Product: KHf2GeH3O8
ML-estimated refractive index: 1.8
Near room temperature, the ML-estimated enthalpy of formation from the elements of AgCrF4 is -2.4 eV/atom.